# Estimates from a network trained on simulations for materials that may not exist

Calculations on Mg3In2O6 (R3m) with ML-HSE06 yield a predicted smallest valence-to-conduction band separation at the same k-point of 3.29 eV.